Compound  Symmetry  Theory  ν
B$_8$C$_6$Ni$_{20}$Ta$_{11}$  Fm-3m, cubic  ML-DFT (r2SCAN)  0.286
HfGa4SnO9  C2/m  ML-DFT (r2SCAN)  0.319
AuSbW$_6$  Pm-3, cubic  ML-DFT (r2SCAN)  0.307
C$_2$F$_4$N$_{12}$  P2$_1$/c, monoclinic  ML-r²SCAN+rVV10  0.296
Sc2Pd2Ge3  Cmcm  ML-DFT (r2SCAN)  0.296
BiPd$_6$Zn  P4/mmm, tetragonal  ML-DFT (r2SCAN)  0.384
Sr5La15Ge4Te16  P63/mmc  ML-r²SCAN+rVV10  0.259
Ni$_5$Zn$_7$Zr  Imm2, orthorhombic  ML-DFT (r2SCAN)  0.321
Cr$_6$Ni$_2$PrSi$_2$Ti$_7$  P-6m2, hexagonal  ML-DFT (r2SCAN)  0.239
Ge$_4$In$_3$Pd$_4$  Pm, monoclinic  ML-DFT (r2SCAN)  0.356
Ag$_6$Ba$_9$O$_{20}$Se$_3$  Cmc2$_1$, orthorhombic  ML-DFT (r2SCAN)  0.331
BiCuZr  P4/nmm, tetragonal  ML-r²SCAN+rVV10  0.321